A fitted model's guesses for known or invented materials

Within ML-r2SCAN with HSE06's shift, amorphous Si-B-Y-Al-O-N (cation ratio Si:B:Y:Al = 60:23:9:8, N/(N+O) = 0.25) (remark: a learned potential made the glass; this method failed a lab check) is found to have an estimated E_Tauc of 5.37 eV.
Within ML-r2SCAN with HSE06's shift, amorphous Ba51Ta49 oxide (remark: a learned potential made the glass; this method failed a lab check) is found to have an estimated E_Tauc of 5.27 eV.
amorphous InCaScOx (In:Ca:Sc = 41:33:26) was studied in ML-r2SCAN with HSE06's shift (remark: a learned potential made the glass; this method failed a lab check), where its estimated E_Tauc equals 3.48 eV.
Within ML-r2SCAN with HSE06's shift, amorphous LaAlSiYOx (La:Al:Si:Y = 39:27:20:14) (remark: a learned potential made the glass; this method failed a lab check) is found to have an estimated E_Tauc of 5.94 eV.
amorphous Sn51Zr26Ga14In9 oxide was studied in ML-r2SCAN with HSE06's shift (remark: a learned potential made the glass; this method failed a lab check), where its estimated E_Tauc equals 3.21 eV.
non-crystalline 57TeO₂–43HfO₂ (mol%) was studied in ML-r2SCAN with HSE06's shift (remark: a learned potential made the glass; this method failed a lab check), where its estimated E_Tauc equals 3.82 eV.
amorphous Ge–Te–Se (21 at.% Ge, 33 at.% Te and 46 at.% Se) was studied in ML-r2SCAN with HSE06's shift (remark: a learned potential made the glass; this method failed a lab check), where its estimated E_Tauc equals 1.07 eV.
amorphous Si-Al-O-N (cation ratio Si:Al = 92:8, N/(N+O) = 0.32) was studied in ML-r2SCAN with HSE06's shift (remark: a learned potential made the glass; this method failed a lab check), where its estimated E_Tauc equals 5.55 eV.
amorphous WAlZrTiOx (W:Al:Zr:Ti = 67:15:12:6) was studied in ML-r2SCAN with HSE06's shift (remark: a learned potential made the glass; this method failed a lab check), where its estimated E_Tauc equals 4.16 eV.
amorphous In–Sb–Se (15 at.% In, 41 at.% Sb and 44 at.% Se) was studied in ML-r2SCAN with HSE06's shift (remark: a learned potential made the glass; this method failed a lab check), where its estimated E_Tauc equals 0.54 eV.
Within ML-r2SCAN with HSE06's shift, amorphous Bi–Sb–S (13 at.% Bi, 67 at.% Sb and 20 at.% S) (remark: a learned potential made the glass; this method failed a lab check) is found to have an estimated E_Tauc of 0.30 eV.
amorphous TiGeMgOx (Ti:Ge:Mg = 54:27:19) was studied in ML-r2SCAN with HSE06's shift (remark: a learned potential made the glass; this method failed a lab check), where its estimated E_Tauc equals 4.28 eV.